| Compound | Symmetry | System | Theory | Formation energy [eV] |
|---|---|---|---|---|
| Li11TiAs5 | Cm | neutral Li vacancy, Li-rich | ML-DFT-r2SCAN | 1.43 |
| Ti-Ir-Cu compound TiIrCu2 | Pmmn, no. 59 | neutral missing copper atom, Cu-rich | ML-DFT-r2SCAN | 1.21 |
| Cs2KNaS2 | Ibam | neutral S vacancy, S-rich | ML-r²SCAN+rVV10 | 4.75 |
| uranium manganese silicide (UMn2Si2) | I4/mmm, no. 139 | neutral missing manganese atom, Mn-rich | ML-DFT-r2SCAN | 1.86 |
| yttrium indium oxide (YIn3O6) | P2_1/m, no. 11 | neutral missing yttrium atom, Y-rich | ML-DFT-r2SCAN | 14.00 |
| Ta-Pt-Cu compound TaPt9Cu2 | P4/mmm, no. 123 | neutral missing copper atom, Cu-rich | ML-DFT-r2SCAN | 1.04 |
| magnesium manganite (MgMn2O4) | I4_1/a, no. 88 | neutral missing manganese atom, Mn-rich | ML-r²SCAN+U | 5.74 |
| Tm9HfGa3Ru3 | P-3 | neutral Hf vacancy, Hf-rich | ML-DFT-r2SCAN | 1.83 |
| Rh2Zn9 | Cmcm | neutral Rh vacancy, Rh-rich | ML-DFT-r2SCAN | 1.84 |
| Cu2HgSiTeS3 | Cm | neutral Cu vacancy, Cu-rich | ML-DFT-r2SCAN | 0.27 |
| indium boride (In3B4) | C2/m, no. 12 | neutral missing indium atom, In-rich | ML-DFT-r2SCAN | 0.51 |
| YAlCrCoNi3 | Pm-3m, no. 221 | neutral missing nickel atom, Ni-rich | ML-DFT-r2SCAN | 0.90 |
| LiAg3 | Pm-3m | neutral Li vacancy, Li-rich | ML-DFT-r2SCAN | 1.23 |
| tantalum iridium nitride (Ta3IrN) | Cmcm, no. 63 | neutral missing nitrogen atom, N-rich | ML-DFT-r2SCAN | 3.13 |
| BeZn4Cd2NiTe8 | P-42m, no. 111 | neutral missing zinc atom, Zn-rich | ML-r²SCAN+rVV10 | 1.79 |
| Zr-Pt-In-Sn compound Zr3PtIn3Sn2 | P-62m, no. 189 | neutral missing zirconium atom, Zr-rich | ML-DFT-r2SCAN | 0.61 |
| Y2ZnAs2Se | P6_3mc, no. 186 | neutral missing zinc atom, Zn-rich | ML-r²SCAN+rVV10 | 1.62 |
| Cs3CoBr5 | I4/mcm | neutral Br vacancy, Br-rich | ML-r²SCAN+U+rVV10 | 3.06 |
| Nd4TaTiVN7 | P-4m2, no. 115 | neutral missing tantalum atom, Ta-rich | ML-DFT-r2SCAN | 3.53 |
| Pd-Ag-Hg compound Pd4AgHg3 | Cmmm, no. 65 | neutral missing mercury atom, Hg-rich | ML-DFT-r2SCAN | 1.31 |
| BiPtSbO6 | P-31c | neutral O vacancy, O-rich | ML-r²SCAN+U | 2.87 |
| SnCdSe3 | Pnma | neutral Se vacancy, Se-rich | ML-DFT-r2SCAN | 1.34 |
| K2LaCuCl2F5 | Cmce | neutral F vacancy, F-rich | ML-DFT-r2SCAN | 4.49 |
| beryllium palladium oxide (BePdO2) | P4_2/mmc, no. 131 | neutral missing palladium atom, Pd-rich | ML-DFT-r2SCAN | 2.00 |
| Mn3W(PO4)6 | R3, no. 146 | neutral missing oxygen atom, O-rich | ML-r²SCAN+U | 1.45 |
| Fe-Ni-Pd compound FeNi3Pd2 | Cmmm, no. 65 | neutral missing iron atom, Fe-rich | ML-DFT-r2SCAN | 1.88 |
| Mg2Zn2Ta2O9 | P-3c1 | neutral O vacancy, O-rich | ML-r²SCAN+U | 5.84 |
| Ti-Rh-Sn compound Ti25Rh27Sn26 | R3, no. 146 | neutral missing tin atom, Sn-rich | ML-DFT-r2SCAN | 2.93 |
| hafnium rhodium silicide (Hf2Rh3Si5) | Ibam, no. 72 | neutral missing hafnium atom, Hf-rich | ML-DFT-r2SCAN | 3.13 |
| titanium tungsten nitride (TiWN2) | Cmmm, no. 65 | neutral missing nitrogen atom, N-rich | ML-DFT-r2SCAN | 1.54 |
| Ba2Pt5Mg5 | Pmmm | neutral Mg vacancy, Mg-rich | ML-DFT-r2SCAN | 1.71 |
| Zr3N4 | Cmmm | neutral N vacancy, N-rich | ML-DFT-PBEsol | 2.24 |